Values estimated by a neural network for real and hypothetical materials (not calculations):

According to ML-DFT-r2SCAN, the Mg-Ga-Al compound Mg6GaAl2 (P4/nbm, tetragonal) has a plasma frequency ωp of 6.18 eV.